compound & space group & system & functional & result \\
\hline
orthorhombic Ba2Zn5Ge3 & Ibam, #72 & (010) facet & ML-RPBE & O adsorption energy (RPBE) -0.65 eV \\
tetragonal Ti15Co14Sn8Te6Se7 & P4/mmm, #123 & (102) facet & ML-RPBE & H adsorption energy (RPBE) -0.67 eV \\